Estimated by a model fitted to DFT

Compound & Symmetry & Case & Functional & Remark & Result \\
\hline
quartz-type GeO2 & - & Al_Ge substitutional defect with a single La atom replacing Ge as its nearest neighbour & surrogate HSE06 & shallow levels aren't counted & ε(0/-1) referenced to the valence band edge 2.03 eV \\
YOF & - & interstitially diffusing Bi carrying total charge +3, rhombohedral & ML-estimated HSE06 & - & rate-limiting migration barrier 2 eV \\
α-Al2O3 & R-3c & phosphorus in place of one oxygen atom next to zirconium substituting for aluminum & estimated HSE06 & - & energy released by the reaction P_O(+5) + Zr_Al(+1) → P_O–Zr_Al(+6) -1.56 eV \\
wurtzite AlN & P63mc & single O interstitial next to the C_N substitutional defect & ML-HSE06 & shallow levels aren't counted & transition level above valence band (+2/+1) 1.28 eV \\
bulk 2H-WS2 & - & Lu substituting for W next to a Na interstitial & estimated HSE06 & - & neutral complex dissociation energy 1.97 eV \\
wurtzite GaN & - & complex of sodium replacing a gallium atom and a vacancy on the gallium site & ML-HSE06 & - & pair binding energy at total charge 0 2.34 eV \\
monoclinic HfO2 & - & Al-on-Hf substitution and the Hf vacancy side by side & estimated HSE06 & shallow levels aren't counted & (-1/-3) level measured from the valence band maximum 2.05 eV \\
monoclinic ZrO2 & - & Sr_Zr-Ta_Zr complex & ML-HSE06 & shallow levels aren't counted & (+2/+1) level measured from the valence band maximum 0.43 eV \\
Si & Fd-3m & migration of interstitial Ga, diamond-cubic, charge +3 & ML-estimated HSE06 & - & diffusion barrier 0.99 eV \\
zinc-blende InP & F-43m & V_In-Ni_i pair & ML-predicted HSE06 & shallow levels aren't counted & +1/0 charge-state transition energy above the VBM 0.16 eV \\
hafnon, HfSiO4 & - & As_O-S_O pair & estimated HSE06 & shallow levels aren't counted & ε(+3/+2) referenced to the valence band edge 1.88 eV \\
zinc-blende ZnTe & - & Na_Zn-H_i pair & estimated HSE06 & - & reaction energy gain for Na_Zn(-1) + H_i(-1) → Na_Zn–H_i(-2) -0.21 eV \\
InGaZnO4 & P2/m & nearest-neighbor pair of strontium at a gallium site and substitutional magnesium on the zinc sublattice, an ordered alloy & ML-predicted HSE06 & - & reaction energy gain for Mg_Zn(0) + Sr_Ga(+1) → Mg_Zn–Sr_Ga(+1) 0.06 eV \\
Hf0.5Zr0.5O2 in hafnia's polar orthorhombic form, with Hf and Zr in alternate (001) planes & - & -1 state of diffusing N interstitials & ML-predicted r2SCAN & - & migration energy 0.92 eV \\
β-Si3N4 & - & Si in place of one N atom beside Mn replacing a Si atom & ML-predicted HSE06 & - & reaction energy gain for Mn_Si(0) + Si_N(+1) → Mn_Si–Si_N(+1) 2.15 eV \\
zinc-blende ZnSe & - & interstitially diffusing Zr [+2] & estimated r2SCAN & - & migration energy 1.32 eV \\